# Surrogate-model predictions for possibly hypothetical materials

- Sc2RuAg (space group Fm-3m): ML-r²SCAN ΔHf -0.42 eV per atom
- amorphous Al–La–Si–O (24.7 at.% Al, 10.6 at.% La, 3.9 at.% Si and 60.8 at.% O): ML-r2SCAN+rVV10 (remark: a learned potential made the glass) modulus of elasticity in tension 104 GPa
- bilayer NiCl2O8: ML-r2SCAN+rVV10 (remark: this method failed a lab check) W_sep 0.186 J m⁻²
- AgTaO3 (space group C2/m): ML-HSE predicted band gap 3.55 eV
- Ga2O2Se (space group I4_1md, tetragonal), temperature: 300 K: ML-r2SCAN+rVV10 phonon thermal conductivity of the isotopically pure crystal 6.6 W m⁻¹ K⁻¹
- AcClF2 (space group P-3m1, trigonal), S_Cl: an ML model of the study of a defect (r2SCAN+rVV10, against HSE06's band edges) (remark: further charges may be stable) energy of formation of the defect with the Fermi energy at the gap centre, in the growth limit that favours it 1.20 eV
- strontium selenate (SrSeO4) (space group I4_1/amd, tetragonal), (310) surface: ML-r²SCAN E_surf 0.45 J m⁻²
- crystalline NiRh on hafnium oxide, interfacial oxygen 4.5 nm⁻²: ML-r²SCAN (remark: a learned potential made the glass) W_sep (unrelaxed) 1.95 J m⁻²
- La6Ni5Rh (space group P4/mnc, tetragonal): ML-r²SCAN ΔHf -0.28 eV per atom
- As2GeSi (space group P2/m, monoclinic): ML-r2SCANh (remark: without LO-TO splitting) top zone-centre optical mode 457 cm-1
- Ag2Mg3O4 (space group Immm), (011) surface: ML-r²SCAN E_surf 0.98 J m⁻²
- amorphous Zr63Ta25Si12: ML-r²SCAN (remark: a learned potential made the glass) mass per unit volume 8.47 g/cc